Values estimated by a neural network for known or invented materials (not simulated directly)

1. ZnPdF$_6$ (P$\bar{6}$m2): ML-PBEsol+U static dielectric constant 6.16
2. GeGa$_3$ (Pm$\bar{3}$m), Ga and Ge on each other's sites, charge: 0: ML-r²SCAN energy to exchange two nearby atoms 0.08 eV
3. Ce2FeRu3 (R-3m), neutral Fe vacancy, Fe-rich: ML-r²SCAN formation energy 1.49 eV
4. a-SiO$_2$/a-HfO$_2$ heterostructure with a ternary oxide interlayer of 75 cation% Sr and 25 cation% Tl: ML-r²SCAN (remark: a learned potential made the glass; this method failed a lab check; the HfO2 is largely crystalline) threshold shift -1.190 V